# Predictions of a model fitted to DFT for known or invented materials

[ML-r2SCAN] CuInAl4S8 [No. 216], (110) surface plane: IP = 5.68 eV